Approximate values from a learned model for possibly hypothetical materials (not simulated directly).

Calculations on BaZnGe₂As₄ [I4̄] with ML-DFT (r2SCAN) yield a highest thickness coupling coefficient k_t² of 0.27 %.

With ML-DFT (r2SCAN), we obtain for NaCaBiMoO6 [Pna21] a highest thickness coupling coefficient k_t² of 1.93 %.

Calculations on beta-mercuric iodate with ML-r2SCAN+rVV10 and r2SCAN yield a highest thickness coupling coefficient k_t² of 7.63 %.

With ML-DFT (r2SCAN), we obtain for ScIn(VO₄)₂ [R3] a highest thickness coupling coefficient k_t² of 0.46 %.